## SrMn2Si2 [I4/mmm]
ML-r2SCAN results
enthalpy of formation: -0.44 eV/atom

## Ca6Gd2Mg2S2O17 [I4/mcm]
ML-r2SCAN results
enthalpy of formation: -2.89 eV/atom